A fitted model's guesses

ZrPdAu2 (Pnma), (001) surface | ML-r²SCAN | electron work function 4.59 eV
hexagonal Tb₃CuSnS₇ (P6₃), substitutional aluminum on the tin site | ML-r²SCAN with HSE06 band edges (remark: further charges may be stable; 4f levels left out) | E(0/−1) - E_VBM 0.36 eV
amorphous Si42Zr38B20 oxynitride with 36% N | ML-r²SCAN+rVV10 (remark: a learned potential made the glass) | mass density (ρ) 3.76 g/cm^3
orthorhombic ordered Ga₀.₂₅Al₀.₇₅P (Pmn2₁), substitutional oxygen on the phosphorus site | ML-HSE (remark: further charges may be stable) | E(+1/0) - E_VBM 1.66 eV
Cd₃Ga/a-HfO₂ | ML-r²SCAN (remark: a learned potential made the glass) | work of separation W_sep without relaxation 0.62 J/m2
trigonal Ba₃NpZr₂O₉ (P3̄m1) | ML-HSE | predicted bandgap energy 3.34 eV
tetragonal AgInSe₂ (silver indium diselenide) (I4̄2d), substitutional ytterbium on the silver site, defect formation energy minimized over growth conditions | ML-r²SCAN+rVV10 with HSE06 band edges (remark: further charges may be stable) | defect formation energy E^f for a mid-gap Fermi level 0.75 eV
triclinic Lu₄Hf₃O₁₂ (P1̄), missing oxygen atom | ML-r²SCAN with HSE06 band edges (remark: further charges may be stable) | E(+1/0) - E_VBM 4.15 eV
orthorhombic W₂RhOsSi₂ (Pmn2₁) | ML-r²SCAN | shear modulus μ 112 GPa
klebelsbergite (Sb₄O₄(SO₄)(OH)₂), substitutional nitrogen on the oxygen site | ML-r²SCAN with HSE06 band edges (remark: further charges may be stable) | E(0/−1) - E_VBM 0.91 eV
monoclinic LaCuAg₁₁ (C2/m) | ML-r²SCAN | plasma frequency 4.73 eV
orthorhombic SrAg₂Te₂ (Pnma), neutral missing silver atom, under silver-rich conditions | ML-r²SCAN+rVV10 | defect formation enthalpy ΔHf 0.22 eV
junction between β-Ga₂O₃ and β-(AlₓGa₁₋ₓ)₂O₃ (x = 0.625), coherently strained to (2̄01)-oriented β-Ga₂O₃ | an ML model of a dielectric-dependent hybrid + spin-orbit coupling (remark: this method failed a lab check) | band offset CBM(second layer) − CBM(first layer) 1.03 eV
triclinic Sc₄Si₃Mo(001) slab (P1̄) | ML-r²SCAN | electron work function 3.20 eV
TaP2Se6 (R3) | ML-r²SCAN+rVV10 | bulk modulus B0 21.9 GPa
amorphous Fe80W15Ge5 oxide | ML-r²SCAN (remark: a learned potential made the glass) | static relative permittivity 13.9
trigonal La₃Gd₂Tm₂TaO₁₃ (P3m1) | ML-r²SCAN | bulk modulus B0 152 GPa
monoclinic ZrGe₂O₆ (C2/c) | ML-r²SCANh | formation energy -2.46 eV/atom
rhombohedral Ba₃V(BO₃)₃ (R3̄) | ML-HSE | predicted bandgap energy 3.21 eV
Ba7CaZn32Pd36 (R-3m), (21-31) surface | ML-r²SCAN | surface energy σ 1.04 J/m2
hexagonal CuAlO₂ (cuprous aluminate) (P6₃/mmc), hydrogen interstitial | ML-HSE (remark: further charges may be stable) | E(0/−1) - E_VBM 2.38 eV
monoclinic V₇In₇Te₂₄ (C2/m), interchange of one Te atom and one V atom, charge: 0 | ML-r²SCAN | E_f (close antisite pair) 2.34 eV
hexagonal ordered Hf₀.₅Zr₀.₅O(112̄4) slab (P6̄) | ML-r²SCAN | surface energy σ 1.83 J/m2
melt-quenched amorphous Si₁₃.₆Nb₁₀.₇Ti₇.₃O₆₈.₅ | ML-r²SCAN+rVV10 (remark: a learned potential made the glass) | mass density (ρ) 3.24 g/cm^3